AgF6RuTl (C2), T = 300 K by ML-r2SCAN meta-GGA => median speed (heat carriers) 1.30 km/s
Nb2O6Sr (Fm-3m), T = 300 K by ML-r2SCAN meta-GGA => median speed (heat carriers) 3.59 km/s